Output of a DFT surrogate (not first-principles results).

Q: What does ML-r²SCAN+rVV10 give for CsK₂AlSb₂ [Ibam]?
A: The formation energy is -0.6 eV atom⁻¹.

Task: estimate the ML-r²SCAN+D4 result for Sc2SnSe4 [R32].
Answer: formation energy -1.5 eV atom⁻¹